Neural-network predictions for possibly hypothetical materials (not simulated directly)

Crystal & Space group & System & Method & Remark & (0/−1) acceptor level above the valence band [eV] \\
\hline
As$_8$BeMgSi$_4$Zn$_2$ & R3, #146 & Be antisite on the Si site (BeSi) & ML-DD-RSH-CAM & further charges may be stable & 0.11 \\
C(LiPO$_4$)$_2$·Li$_2$O & P2$_1$/c, #14 & Li vacancy (VLi) & ML-hybrid DFT (HSE06) & further charges may be stable & 1.08 \\
BaAl(BO3)F2 & P-62c & Mg on Al's site & ML-DD-RSH-CAM & further charges may be stable & 3.09 \\
BiSc(BO3)2 & R-3 & Tl on Bi's site & ML-r2SCAN with HSE06 band edges & further charges may be stable & 1.86 \\
N$_3$VZn$_2$ & Cmc2$_1$, #36 & N-site C (C$_{\mathrm{N}}$) & ML-r2SCAN with HSE06 band edges & further charges may be stable & 0.82 \\
Be$_7$MgSe$_8$ & F$\bar{4}$3m, #216 & Be antisite on the Se site (BeSe) & ML-DD-RSH-CAM & further charges may be stable & 3.12 \\
half-Heusler PtSbTm & - & Sb-site O (OSb) & ML-hybrid DFT (HSE06) & further charges may be stable; 4f levels left out & 0.19 \\
BaHo$_2$O$_5$Zn & Pnma, #62 & Ho-site Mn (MnHo) & ML-r2SCAN with HSE06 band edges & further charges may be stable; 4f levels left out & 2.13 \\
AlLa$_2$NaS$_5$ & Cmc2$_1$, #36 & Na vacancy (VNa) & ML-hybrid DFT (HSE06) & further charges may be stable & 0.40 \\
Au$_4$K$_2$S$_3$ & C2/m, #12 & K vacancy (VK) & ML-hybrid DFT (HSE06) & further charges may be stable & 0.03 \\
HfO$_2$ & P2$_1$/c, #14 & Hf-site Ti (TiHf) & ML-DFT (r2SCAN) & further charges may be stable & 3.71 \\
HgCd3Te4 & P-43m & La on Hg's site & ML-r2SCAN+rVV10 with HSE06 band edges & further charges may be stable & 1.32 \\